Estimated by a model fitted to DFT

According to ML-estimated r²SCAN+rVV10, Pm-3m ScAl3(100) on Fm-3m ZrC(100) has a work of interfacial separation of 2.44 J/m². According to ML-estimated r²SCAN+rVV10, a film of fcc Cu(111) on CrB-type TaB(111) has a work of interfacial separation of 3.73 J/m². According to ML-estimated r²SCAN+rVV10, Os(0001) on AlF3(10−10) (rhombohedral trifluoride structure) (remark: this method failed a lab check: a work of adhesion's change between two substrates) has a work of separation (WoS) of 0.34 J/m². At the ML-estimated r²SCAN+rVV10 level, CoAl(110) on top of bixbyite-structured In$_2$O$_3$(110) (remark: this method failed a lab check: a work of adhesion's change between two substrates) shows a work of separation (WoS) of 2.06 J/m². According to ML-estimated r²SCAN+rVV10, Pnma PdSi(011) on P4/mmm TiAl(001) has a work of interfacial separation of 3.72 J/m². According to ML-estimated r²SCAN+rVV10, a film of cubic YPo(100) on rutile RuO$_2$(110) has a work of interfacial separation of 3.5 J/m². According to ML-estimated r²SCAN+rVV10, a film of tetragonal BaAu$_2$O$_4$(110) on monoclinic HgCdO$_2$(11$\bar{1}$) has a work of interfacial separation of 0.76 J/m². According to ML-estimated r²SCAN+rVV10, Au(111) [Fm-3m]/BaSnF6(01-12) [R-3] (remark: this method failed a lab check: work of separation) has a work of interfacial separation of 0.36 J/m².